# A fitted model's guesses

Calculations on amorphous H0.67Ti0.33 (mass density 1.839 g cm⁻³) with ML-DFT-r2SCAN (remark: a learned potential made the glass) yield a static dielectric constant ε0 of 15.4.